Machine-learning estimates, not calculations

We ran ML-HSE06 on the Cd_Hf-Nb_Hf pair in monoclinic HfO2 and found that its binding energy (positive if they attract) (Cd_Hf(-2) + Nb_Hf(-1) → Cd_Hf–Nb_Hf(-3)) is -0.31 eV.